crystal & theory & remark & Young's modulus of elasticity [GPa] \\
\hline
a-B$_{19}$Co$_{13}$Fe$_{44}$P$_{24}$ & ML-DFT-r2SCAN & a learned potential made the glass; the modulus is about 15% above a fully relaxed glass's & 173 \\
a-Ta$_{0.49}$Hf$_{0.27}$Te$_{0.16}$Nb$_{0.08}$O$_{2.285}$ & ML-r2SCAN+rVV10 & a learned potential made the glass & 90 \\
Ga$_{84}$Ge$_{16}$ metallic glass & ML-r2SCAN+rVV10 & a learned potential made the glass & 69 \\
amorphous Ge28Sn13Se59 & ML-r2SCAN+rVV10 & a learned potential made the glass & 22.1 \\